Approximate values: calculated results with some random noise added.

In approximate r2SCAN+rVV10 with HSE06 band edges, the valence band discontinuity ΔEv (positive if higher in PdSe2) associated with monolayer InSe stacked on monolayer PdSe2 (remark: this method failed a lab check: barrier for holes) is about 0.5 eV.
The table lists the approximate HSE complex binding energy for neutral pair from neutral constituents (isolated defects minus complex) for a nearest-neighbor V_Se–Mo_W pair in 2H-WSe2 as about 0.4 eV.
The approximate r2SCAN (VASP, relaxed) result for the E_seg (bulk → site) of sample 17 of the contact of amorphous Ti0.50Si0.50 on silicon with Si replaced by As at plane 3, site 4 (4 Si neighbours) is -0.46 eV.
Our approximate HSE estimate of the charge-state transition level (+1/0) under the CBM for a nearest-neighbor B_N–Al_B pair in h-BN (P63/mmc) is 3.52 eV.
The approximate r2SCAN+rVV10 with HSE06 band edges number for the n-type SBH of the Cu (111)–ZrO2 (101) (tetragonal zirconia type) interface is about 1.61 eV.
The approximate HSE functional places the metastable charge-state transition level (+6/+5) under the CBM for a nearest-neighbor Si_Hf–N_O pair in monoclinic ordered Hf0.5Zr0.5O2 (Pc, alloy in an ordered configuration) (remark: N_O–Si_Hf(+5) has rearranged away from the named sites; N_O–Si_Hf(+5) may not be converged) at 5.08 eV.
[approximate HSE] The complex binding energy for neutral pair from neutral constituents (isolated defects minus complex) for a nearest-neighbor H_i–C_Al pair in corundum (Al2O3) is 4.93 eV.
Turning to the interface of Ga0.875Al0.125As with AlP0.1875As0.8125, pseudomorphic on GaAs(001), the approximate HSE06 with spin–orbit coupling valence band discontinuity ΔEv (positive if higher in Al0.125Ga0.875As) amounts to 0.7 eV.
Entry for Be in place of Al or Ga at the interface of Al0.25Ga0.75As on GaAs(001) (1.56×10¹⁴ per cm²): approximate HSE interfacial segregation energy relative to bulk Al0.25Ga0.75As = 0.01 eV.
Q: What is the approximate HSE06 with spin–orbit coupling E_seg (bulk → site) for the B_Si impurity at film site 1 in wide sample 4 of the Si/a-Ti0.50Si0.50 interface (local coordination 2 Ti + 4 Si)? A: about -1.24 eV.
Checked the approximate HSE charge-state transition level (+1/0) referenced to the VBM for a nearest-neighbor Al_La–Al_La pair in hexagonal La2O3 and got about 0.93 eV.
If you need the migration energy barrier along the [0 0 1] direction for interstitial Ni (Ni_i) diffusion in tetragonal O4 Si1 Zr1 (I41/amd, zircon-type, neutral charge state), approximate HSE gives about 0.3 eV.
Approximate HSE puts the complex binding energy for N_O••••• + Ta_Hf• -> (N_O-Ta_Hf)•••••• (isolated defects minus complex) for a nearest-neighbor Ta_Hf–N_O pair in monoclinic HfO2 (P21/c) (remark: N_O–Ta_Hf(+6) has rearranged away from the named sites; N_O–Ta_Hf(+6) may not be converged; N_O(+5) may not be converged) at -1.2 eV.
Using approximate r²SCAN, we find that the complex binding energy for Zr_Y• + Zr_Y• -> (Zr_Y-Zr_Y)•• (isolated defects minus complex) for a nearest-neighbor Zr_Y–Zr_Y pair in cubic Y2O3 is about -0.29 eV.
For the band offset shift (Si0.5Ge0.5 − Ge) of the Si0.5Ge0.5/Ge(001) heterojunction with an interfacial Ge or Si atom replaced by Pb (impurity sheet density 1.55×10¹⁴ cm⁻²) (remark: the alloy is an ordered stand-in), approximate HSE yields about 0.0 eV.
For interstitial oxygen at the interface of germanium grown on (001)-oriented silicon (impurity sheet density 1.69×10¹⁴ cm⁻²) (remark: a nearly equal site gives another shift), we find the approximate HSE ΔE (interstitial in Ge bulk minus main interface site) to be 1.67 eV.
Using approximate r²SCAN, we find that the 3D migration barrier for V_Co-mediated Al_Co diffusion in cubic cobalt silicide (CoSi2) (Fm-3m, fluorite-type) is about 2.7 eV.
